Output of a DFT surrogate.

## Cl4NpO2Tl2 (C2/m, No. 12)
ML-r2SCAN+rVV10 shifted to the HSE06 gap results
birefringence at 589 nm: 0.067

## Cs2LiAlP2 (Ibam)
ML-r2SCAN+rVV10 shifted to the HSE06 gap results
birefringence at 589 nm: 0.151

## CsLaS2 (P31)
ML-r2SCAN+rVV10 shifted to the HSE06 gap results
birefringence at 589 nm: 0.058

## Al3Ba10Bi5Ga2O30 (Pna2_1, No. 33)
ML-r2SCAN shifted to the HSE06 gap results
birefringence at 589 nm: 0.051

## Cs2Ir(OH)6 (P-1)
ML-r2SCAN+rVV10 shifted to the HSE06 gap results
birefringence at 589 nm: 0.152

## Mo3O18Sr3Ti2Zr (R3c, No. 161)
ML-r2SCAN shifted to the HSE06 gap results
birefringence at 589 nm: 0.065

## Fe4N18Si2Sr10Zr (P2, No. 3)
ML-r2SCAN shifted to the HSE06 gap results
birefringence at 589 nm: 0.57

## CsBeF3 (I4mm)
ML-r2SCAN shifted to the HSE06 gap results
birefringence at 589 nm: 0.0041

## AsNTe3 (P2_1/m, No. 11)
ML-r2SCAN shifted to the HSE06 gap + spin-orbit coupling results
birefringence at 589 nm: 0.92

## CaTiO3 (R3m)
ML-r2SCAN shifted to the HSE06 gap results
birefringence at 589 nm: 0.051

## Ca3Fe2O18W6 (R-3c, No. 167)
ML-r2SCAN+U shifted to the HSE06 gap results
birefringence at 589 nm: 0.36

## potassium dichromate (K2Cr2O7) (P-1, No. 2)
ML-r2SCAN shifted to the HSE06 gap results
birefringence at 589 nm: 0.103